Machine-learning estimates for known or invented materials (not first-principles results):

rubidium lead mercury oxide (Rb2PbHgO4) in C2 | ML-r²SCAN | mean electron mass: 0.58 electron masses
41.3Al2O3–41.3SiO2–17.5La2O3 glass (mol%) | ML-r²SCAN (remark: a learned potential made the glass) | static dielectric constant: 10.5
intermetallic Ca6TiV3W in P4/mmm | ML-r²SCAN | plasma frequency: 2.15 eV
Se2O3F2 in P-1, at 300 K | ML-r2SCAN+rVV10 | isotopically pure lattice thermal conductivity: 1.88 W/(m K)
29.3In2O3–57.1ZnO–13.6Ga2O3 glass (mol%) | ML-r²SCAN (remark: a learned potential made the glass) | static dielectric constant: 14.1
Tl8Si5O14 in R-3c, hydrogen interstitial defect (H_i) | an ML model of the study of a defect (r2SCAN, against HSE06's band edges) (remark: further charges may be stable) | defect's formation energy in mid-gap, under the growth that favours it: 0.88 eV
Ag5AlS4 in P21 | ML-r2SCAN+rVV10 | hole mass: 1.38 m_e
HoSBr in Pmmn, (001) surface | ML-r2SCAN+D4 (remark: 4f levels left out) | ionization potential: 7.12 eV
rubidium iron fluoride (Rb2FeF5) in Pnma | ML-r2SCAN+U and HSE06 | static permittivity: 7.1
B8P4F6 in P-1 | ML-r2SCAN+rVV10 | hole mass: 1.19 m_e
amorphous H38B40Si10O12 at 2.309 g/cm³ | ML-r²SCAN (remark: a learned potential made the glass) | static dielectric constant: 9.4
calcium gallium chloride (Ca2Ga2Cl) in P63/mmc, (10-14) surface | ML-r2SCAN+rVV10 | work function: 3.21 eV
W (110) bonded to litharge-type PbO (001) | ML-r2SCAN+rVV10 (remark: this method failed a lab check) | work of separation: 1.06 J/m²
intermetallic ScWRu2 in F-43m, (110) surface | ML-r²SCAN | work function: 4.24 eV
YScCSe in P63mc, (10-10) surface | an ML model of the study of adsorption in HSE06+D4 (starting from r2SCAN's structures) | adsorption energy of CO by HSE06+D4: -2.06 eV
48.6Ga2O3–41.9In2O3–9.5MgO glass (mol%) | ML-r2SCAN+rVV10 (remark: a learned potential made the glass) | formation energy: -1.94 eV/atom